## CaPb2O5 in C2/c
ML-r²SCAN results
hole polaron stabilization energy: 190 meV

## As$_{2}$O$_{2}$S in R3m
ML-r2SCAN+rVV10 and r2SCAN results
hole polaron stabilization energy: 101 meV

## BiSc(BO$_{3}$)$_{2}$ in R-3
ML-r²SCAN results
hole polaron stabilization energy: 277 meV

## SrGaPO in P6$_{3}$mc
ML-r²SCAN results
hole polaron stabilization energy: 50 meV

## BaSrYAg$_{5}$Se$_{6}$ in P2/c
ML-r2SCAN+rVV10 and r2SCAN results
hole polaron stabilization energy: 31 meV

## La$_{2}$ZnPdSe$_{6}$ in P3
ML-r²SCAN results
hole polaron stabilization energy: 20.2 meV

## RbAgSn$_{2}$Bi$_{2}$Se$_{8}$ in P-1
ML-r²SCAN results
hole polaron stabilization energy: 36 meV

## BaAg$_{2}$PbSe$_{3}$S in P1
ML-r2SCAN+rVV10 and r2SCAN results
hole polaron stabilization energy: 18.5 meV

## Li2ZnSiSe2S2 in Pmn21
ML-r²SCAN results
hole polaron stabilization energy: 67 meV

## WMoSeS$_{3}$ in P-6m2
ML-r2SCAN+rVV10 and r2SCAN results
hole polaron stabilization energy: 0.46 meV

## rhombohedral Rb2UTe3HAu2 in R-3, rhombohedral
ML-r²SCAN results
hole polaron stabilization energy: 36 meV

## Al$_{2}$AsP in R3m
ML-r²SCAN results
hole polaron stabilization energy: 18.9 meV

## BaLa$_{2}$ZnO$_{5}$ in I4/mcm
ML-r²SCAN results
hole polaron stabilization energy: 211 meV

## YWO4I in P-1
ML-r²SCAN results
hole polaron stabilization energy: 164 meV

## Na$_{2}$SnSe$_{3}$ in Cc
ML-r2SCAN+rVV10 and r2SCAN results
hole polaron stabilization energy: 55 meV

## CaSb2S4 in C2
ML-r2SCAN+rVV10 and r2SCAN results
hole polaron stabilization energy: 48 meV

## MgSnAs$_{2}$ in I-42d
ML-r²SCAN results
hole polaron stabilization energy: 8.4 meV

## GaAlS$_{3}$ in P-31m
ML-r2SCAN+rVV10 and r2SCAN results
hole polaron stabilization energy: 81 meV

## Zn2V2O7 in C2/c
ML-r²SCAN results
hole polaron stabilization energy: 223 meV

## Ag2ZnMoSe2S2 in Fmm2
ML-r²SCAN results
hole polaron stabilization energy: 13.5 meV

## LuOsO$_{4}$Cl in F222
ML-r²SCAN results
hole polaron stabilization energy: 212 meV

## HgZrN2 in R-3m
ML-r²SCAN results
hole polaron stabilization energy: 56 meV

## Sc$_{4}$C$_{3}$ in I-43d
ML-r²SCAN results
hole polaron stabilization energy: 16.9 meV

## Al$_{4}$CON$_{2}$ in I-42m
ML-r2SCAN+rVV10 and r2SCAN results
hole polaron stabilization energy: 153 meV

## SrCaCuF$_{6}$ in P-31c
ML-r²SCAN results
hole polaron stabilization energy: 473 meV

## CsSr$_{4}$YAs$_{4}$ in Pmn2$_{1}$
ML-r2SCAN+rVV10 and r2SCAN results
hole polaron stabilization energy: 44 meV

## Ag$_{2}$WSe$_{4}$ in P-42m
ML-r2SCAN+rVV10 and r2SCAN results
hole polaron stabilization energy: 5.5 meV

## Na$_{2}$Ca$_{8}$Tl$_{2}$SeO in P-1
ML-r2SCAN+rVV10 and r2SCAN results
hole polaron stabilization energy: 26.6 meV

## SrZrN$_{2}$ in R-3m
ML-r²SCAN results
hole polaron stabilization energy: 74 meV

## ScPtSb in F-43m
ML-r²SCAN results
hole polaron stabilization energy: 2.9 meV

## La$_{12}$Np$_{3}$PaO$_{28}$ in R3m
ML-r²SCAN results
hole polaron stabilization energy: 310 meV